Output of a DFT surrogate for known or invented materials (not first-principles results):

[ML-r2SCAN meta-GGA] FeSi3Ir8Se (P4/mmm, tetragonal): predicted band gap = 0.00 eV
[ML-r2SCAN+rVV10] Cs2Tl2Se3S (P-1, triclinic): mean electron effective mass = 0.44 m_e
[ML-r2SCAN meta-GGA] WPd2 (Immm, orthorhombic), one tungsten and one palladium atom with their lattice sites swapped, charge: 0: energy to exchange two nearby atoms = 1.56 eV
[ML-r2SCAN meta-GGA] U6Ti2Sn5Ge5 (P63/mcm): shear modulus = 55 GPa